# Machine-learning estimates for known or invented materials (not first-principles results)

[ML-r²SCAN with HSE06 band edges] ZrRu/Si(111) stack, with Ba segregated at the interface (remark: this method failed a lab check): ΦBn = 0.35 eV
[ML-r²SCAN with HSE06 band edges] MgIr₂/6H-SiC(0001) stack (remark: this method failed a lab check): ΦBn = 1.11 eV
[ML-r²SCAN with HSE06 band edges] PtBi₂/F-terminated diamond(111) stack (remark: this method failed a lab check): ΦBn = 0.84 eV
[ML-r²SCAN with HSE06 band edges] MoIr/CdS(0001) stack (remark: this method failed a lab check): ΦBn = 0.00 eV
[ML-r²SCAN with HSE06 band edges] ErPt3 on Ge(110) (remark: this method failed a lab check; 4f levels left out): ΦBn = 0.63 eV
[ML-r²SCAN with HSE06 band edges] Fe/N-terminated diamond(110) stack (remark: this method failed a lab check): ΦBn = 2.45 eV
[ML-r²SCAN with HSE06 band edges] LaB₆/InAlAs₂(001) stack (remark: this method failed a lab check): ΦBn = 0.41 eV
[ML-r²SCAN with HSE06 band edges] NiSb₂/SiGe(100) stack (remark: this method failed a lab check): ΦBn = 0.79 eV
[ML-r²SCAN with HSE06 band edges] ErGa₃/Si(110) stack (remark: this method failed a lab check; 4f levels left out): ΦBn = 0.52 eV
[ML-r²SCAN with HSE06 band edges] VSb₂/AlGaN₂(0001̄) stack (remark: this method failed a lab check): ΦBn = 1.93 eV
[ML-r²SCAN with HSE06 band edges] YZn/Si(110) stack, with Zn segregated at the interface (remark: this method failed a lab check): ΦBn = 0.35 eV
[ML-r²SCAN with HSE06 band edges] TaIr/ZnO(0001) stack (remark: this method failed a lab check): ΦBn = -0.61 eV
[ML-r²SCAN with HSE06 band edges] HfSi/AlGaN₂(0001̄) stack (remark: this method failed a lab check): ΦBn = 1.51 eV
[ML-r²SCAN with HSE06 band edges] Ta5As4 on InAlAs2(001) (remark: this method failed a lab check): ΦBn = 0.65 eV
[ML-r²SCAN with HSE06 band edges] MgAg on InGaAs2(001) (remark: this method failed a lab check): ΦBn = -0.20 eV
[ML-r²SCAN with HSE06 band edges] TiNi/CdTe(001) stack (remark: this method failed a lab check): ΦBn = 0.37 eV
[ML-r²SCAN with HSE06 band edges] CoSn2 on β-Ga2O3(-201) (remark: this method failed a lab check): ΦBn = 0.52 eV
[ML-r²SCAN with HSE06 band edges] ZrSi/ZnO(0001) stack (remark: this method failed a lab check): ΦBn = -0.79 eV
[ML-r²SCAN with HSE06 band edges] Mo₂N/AlSb(001) stack (remark: this method failed a lab check): ΦBn = 0.99 eV
[ML-r²SCAN with HSE06 band edges] ZrGe₂/H-terminated diamond(100) stack (remark: this method failed a lab check): ΦBn = 4.50 eV
[ML-r²SCAN with HSE06 band edges] VB₂/ZnS(110) stack (remark: this method failed a lab check): ΦBn = 1.36 eV
[ML-r²SCAN with HSE06 band edges] TiZn₃/Si(100) stack, with Cl segregated at the interface (remark: this method failed a lab check): ΦBn = 0.34 eV
[ML-r²SCAN with HSE06 band edges] CaSn3 on Ge(110) (remark: this method failed a lab check): ΦBn = 0.65 eV
[ML-r²SCAN with HSE06 band edges] Ho/ZnO(0001̄) stack (remark: this method failed a lab check; 4f levels left out): ΦBn = -0.10 eV